Machine-learned estimates follow: all values approximate what the named method would give, and none is a calculation or measurement. Some random noise has been added.

Note that the surrogate r2SCAN+rVV10 work of adhesion (energy per area to part the interface into relaxed surfaces, leaving the impurity where the energy is lower) for the interface between Mg(0001) and YSi(010) (CrB structure) containing O at 0.55 monolayer coverage (remark: this method has passed no lab check, and failed one on pairs that react) is 1.5 J/m².
In surrogate r2SCAN+rVV10, the interfacial work of separation (both surfaces relaxed, impurity retained by the one that binds it more strongly) associated with Ru(0001) deposited over 5.7 atoms of H per square nanometre on β-silicon nitride-type Si3N4(10-10) (remark: this method failed its lab check) is 1.78 J/m2.
Method: surrogate r2SCAN+rVV10; property: relaxed interfacial work of separation; structure: an overlayer of Au(001) on MnP-type NiSi(011) with 5.0e14 H atoms per square centimetre at the buried interface (remark: this method has passed no lab check, and failed one on pairs that react); value: about 1.9 J/m2.
For a system consisting of the Cu(001)/TiSi-ended Mn5Si3-type Ti5Si3(10-11) interface after the addition of Cl at an areal density of 4.1 nm^-2 (remark: this method has passed no lab check, and failed one on pairs that react), the surrogate r2SCAN+rVV10 relaxed adhesion energy (work per area to split the interface, minimized over which surface keeps the impurity) is about 1.4 J/m².
Question: For the Nb(110)/Ta-ended CuAl2-type Ta2B(001) boundary decorated with 6.0e14 B atoms per square centimetre (remark: this method has passed no lab check, and failed one on pairs that react), what is the relaxed adhesion energy (work per area to split the interface, minimized over which surface keeps the impurity) in surrogate r2SCAN+rVV10? Answer: 4.9 J/m2.
The surrogate r2SCAN prediction for the interfacial work of separation of the Fe(110)/NiGe(210) (MnP structure) interface with H at 3.0 atoms per nm² (remark: not checked against measurements) is 3.2 J/m².
Surrogate r2SCAN+rVV10 | the Ni(001)-on-HfO2(001) (baddeleyite structure) interface carrying an amount of Ti equivalent to 0.56 ML (remark: this method failed a lab check: a work of adhesion's change between two substrates) | relaxed work of separation (cost per unit area of detaching the film, with the impurity on the more favourable face) | 3.22 J/m2
The relaxed work of separation that surrogate r2SCAN+rVV10 assigns to the Nb(110)/ZrO2(210) (polar orthorhombic hafnia structure) interface with B at a coverage of 2/3 ML (remark: this method failed a lab check: a work of adhesion's change between two substrates) is 1.8 J/m2.
Surrogate r2SCAN+rVV10 | the Sn(100)/ZrN(110) (rock salt structure) interface with B at an areal density of 7.3 nm^-2 (remark: this method has passed no lab check, and failed one on pairs that react) | separation energy per unit area (after relaxation, impurity kept on the side that minimizes the energy) | about 2.0 J/m2
The film-substrate work of separation (including relaxation, with the impurity remaining on the surface where it is more stable) for Ru(0001) bonded to Zr-ended ZrB2(0001) (aluminium diboride structure) with H at 2/3 monolayer coverage in between (remark: not checked against measurements), according to surrogate r2SCAN, is about 2.16 J/m².
